## calcium iodide (0001) (P-3m1) grown on copper cadmium germanium sulfide (110) (Pmn2_1)
ML-r²SCAN+rVV10 results
remark: this method failed a lab check
work of separation: 0.20 J/m²

## Au4Pt12Al28La3Ca9 (C2/m), (11-1) slab
ML-r2SCAN results
work function: 3.61 eV

## amorphous Zr27Sn73
ML-r²SCAN with HSE06's shift results
remark: a learned potential made the glass; this method failed a lab check
predicted Tauc gap: 1.68 eV

## a-Dy0.8Sb0.2O1.7 on molybdenum disulfide monolayer
ML-r²SCAN with hybrid band edges results
remark: a learned potential made the glass; this method failed a lab check; 4f levels left out
electron barrier: 2.68 eV

## Zr3Pb4TeO13 (R3m)
ML-HSE06 results
remark: without LO-TO splitting
highest zone-center phonon frequency: 814 cm⁻¹

## film of cobalt aluminide (110) on magnesium aluminate (001)
ML-r²SCAN+rVV10 results
remark: this method failed a lab check
work of separation: 0.70 J/m²

## rubidium potassium gold sulfide (Rb3KAu6S5) (P31m), (K_Au + Au_K) defect complex, charge: 0
ML-r²SCAN+rVV10 results
energy to exchange two nearby atoms: 1.28 eV

## titanium diselenide (0001) (P-3m1) grown on barium zirconate (100) (Pm-3m)
ML-r²SCAN+rVV10 results
remark: this method failed a lab check
work of separation: 0.49 J/m²

## InGaAs (In content 68.75%)/InAlSb (In content 25%) interface on In0.25Al0.75Sb(001)
ML-HSE06 with spin–orbit coupling results
remark: this method failed a lab check
electron barrier from the first layer into the second: 1.57 eV

## amorphous In45Hf37C18 oxide
ML-r²SCAN with HSE06's shift results
remark: a learned potential made the glass; this method failed a lab check
predicted Tauc gap: 3.76 eV

## silver indium titanium fluoride (AgIn2TiF8) (P-1)
ML-r²SCAN+U results
mean electron effective mass: 1.74 electron masses

## SiGe3S8 (I-42d), S(i)
ML-r²SCAN with HSE06 band edges results
remark: further charges may be stable
transition level above valence band (+1/0): 0.74 eV

## TiGdSiO5 (Pbam)
ML-HSE06 results
predicted band gap: 2.60 eV

## InGaB2O6 (R-3)
ML-HSE06 results
predicted band gap: 5.47 eV

## a-Fe91B9
ML-r2SCAN results
remark: a learned potential made the glass; the modulus is about 15% above a fully relaxed glass's
Young's modulus: 153 GPa

## nickel vanadium technetium oxide (NiVTcO7) (P-3)
ML-r²SCAN+U+rVV10 results
bulk modulus: 47.8 GPa